Estimates, from a fitted model

For each compound: ML-estimated highest optical phonon frequency [cm-1]; ML-estimated volume per atom [Å³ per atom]; ML-estimated thermal conductivity κ [W/m·K]; ML-estimated Debye temperature θ_D [K]
La4As2Pb | 190, 29.9, 1.2, 199
Ta₄Ni₀.₇₅Pd₂.₂₅Te₁₆ | 220, 26.4, 7.2, 161
Fe₃S₂O₉ (P2₁/m) | 1200, 11.87, 2.9, 453
Sb₂Se₂.₄S₀.₆ | 270, 26.5, 0.9, 181
PdNaRbN₂ (P-3m1) | 930, 18.30, 2.6, 258
Pd₃TaK₃Cs₂S₈ | 440, 28.1, 0.9, 170
B₅C₃N | 1300, 7.57, 42, 1238
MnBi₂BaS₅ | 320, 25.2, 0.65, 212